# ML estimates for known or invented materials (not first-principles results)

Ga3AlNb12O36 in Cm | ML-HSE06 | ε_∞: 4.52
Hg0.5625Zn0.4375Te/In0.0625Al0.6875Ga0.25As0.1875Sb0.8125 on GaSb(001) | ML-HSE06 + spin-orbit coupling (remark: this method failed a lab check) | valence band offset (Hg0.5625Zn0.4375Te relative to In0.0625Al0.6875Ga0.25As0.1875Sb0.8125): 0.08 eV
monoclinic La2Cu3Rh2 in C2/m | ML-r²SCAN | shear modulus: 25.9 GPa
amorphous niobium-tellurium-selenium (19 at.% Nb, 42 at.% Te and 39 at.% Se) | ML-r2SCAN+rVV10 (remark: a learned potential made the glass) | tensile modulus: 22.7 GPa
tetragonal SrZrPd6 in P4/mmm | ML-r²SCAN | B_0: 127 GPa
CoAl (110) bonded to β-YF3-type YF3 (001) | ML-r2SCAN+rVV10 with HSE06 band edges | n-type Schottky barrier: 3.98 eV
TaRu on ZnO(0001) | ML-r2SCAN with HSE06 band edges (remark: this method failed a lab check) | n-type Schottky barrier: -0.59 eV
orthorhombic Li2AgGaAs2 in Ibam | ML-r²SCAN | electronic dielectric permittivity ε_el (r2SCAN meta-GGA): 12.5
Pt2B (10-10)/GaF3 (10-14) | ML-r2SCAN+rVV10 with HSE06 band edges (remark: this method failed a lab check) | n-type Schottky barrier: 2.15 eV
triclinic SnWO4F2 in P-1 | ML-HSE06 | estimated electronic band gap: 4.69 eV
a-Al47.6O14.1N38.2 | ML-r2SCAN with HSE06's shift (remark: a learned potential made the glass; this method failed a lab check) | estimated Tauc band gap: 3.92 eV
tetragonal Ta7SnRu2Pb3O7(112) surface in I-4m2 | ML-r²SCAN | E_surf: 1.11 J/m^2